Crystal, Symmetry, Method, G-modulus [GPa]
IrAg10S, P4/mmm, ML-DFT-r2SCAN, 28.7
monoclinic potassium tetrafluoroargentate(II), -, ML-DFT-r2SCAN, 14.2